- NbGe5 (P1): ML-r2SCAN meta-GGA shear elastic modulus 63 GPa
- YRh2/O-terminated diamond(110) Schottky contact: ML-r2SCAN with HSE06 band edges (remark: this method failed a lab check) electron barrier height 3.71 eV
- Au/Cd2SeTe(001) Schottky contact: ML-r2SCAN meta-GGA specific interface energy γ_i 0.61 J m⁻²
- monoclinic LiMn3Cl8 (C2/m, #12): ML-HSE06 hybrid DFT estimated band gap 0.12 eV
- TaC(100)/AuSn4(010): ML-r2SCAN+rVV10 (remark: this method failed a lab check) work of separation (WoS) 1.14 J m⁻²
- orthorhombic PbSnS2 (P222, #16): ML-r2SCAN meta-GGA K_0 27.0 GPa
- interface of SrZr0.25Hf0.75O3 with Sr0.5Pb0.5Hf0.25Ti0.75O3 on SrZr0.25Hf0.75O3(001): an ML model of a dielectric-dependent hybrid+SOC (remark: this method failed a lab check) conduction band offset (second layer relative to the first layer) -2.17 eV
- beta-W, dilute limit of Ge doping: ML-r2SCAN meta-GGA enthalpy of solution from the pure element 0.83 eV
- amorphous Si54Te46: ML-r2SCAN meta-GGA (remark: a learned potential made the glass) static relative permittivity 12.1
- monoclinic HfTi3N3 (Cm, #8): ML-GGA-PBEsol K_0 232 GPa
- Lu2Si2O7(110) deposited on InAs(110): ML-r2SCAN+rVV10 with HSE06 band edges valence band offset (film relative to the substrate) -3.23 eV
- Tl(0001)–CoSi2(110) interface: ML-r2SCAN+rVV10 (remark: this method failed a lab check) interfacial cleavage energy 1.52 J m⁻²
- hexagonal SrCuTe (P-6m2, #187): ML-r2SCAN meta-GGA unscreened plasma frequency 3.01 eV
- amorphous Sr64Si36 oxide: ML-HSE06 hybrid DFT (remark: a learned potential made the glass) estimated E_g (with band tails) 4.90 eV
- amorphous Ta–Si–Se (40 at.% Ta, 15 at.% Si and 45 at.% Se): ML-r2SCAN meta-GGA (remark: a learned potential made the glass) static relative permittivity 16.6
- single-layer PdSe2 supported on TiC(100): ML-r2SCAN+rVV10 work of adhesion W_adh for rigid separation 0.98 J m⁻²
- Zr2Rh/InAs(100) Schottky contact: ML-r2SCAN meta-GGA specific interface energy γ_i -0.47 J m⁻²
- LiTlMgSe3 (Cm): ML-r2SCAN meta-GGA ion-clamped dielectric constant (r²SCAN) 5.77
- orthorhombic KSi2P3 (Pbam, #55), temperature: 300: ML-r2SCAN meta-GGA isotopically pure average lattice thermal conductivity at room temperature (r2SCAN, BTE) 3.09 W/mK
- amorphous GaYAlSrON (26.7 at.% Ga, 8.8 at.% Y, 6.1 at.% Al, 2.2 at.% Sr, 39.3 at.% O and 16.9 at.% N): ML-r2SCAN meta-GGA (remark: a learned potential made the glass) estimated E_g (with band tails) 2.73 eV
- Zr5Ag4Sb2Te2As (R-3m), (0001) surface: ML-RPBE oxygen adsorption energy calculated with the RPBE functional 1.57 eV
- amorphous aluminum hafnium silicon oxide (Hf/(Al+Hf+Si) = 0.27, Si/(Al+Hf+Si) = 0.08): ML-r2SCAN+rVV10 (remark: a learned potential made the glass) formation energy relative to the pure elements -3.34 eV atom⁻¹
- monoclinic BaLaThCu3Bi3Sb (Cc, #9): ML-HSE06 hybrid DFT estimated band gap 0.50 eV
- orthorhombic LaFeO3 (Pnma, #62), neutral vacancy on the O sublattice, O-rich: ML-r2SCANh formation enthalpy 4.92 eV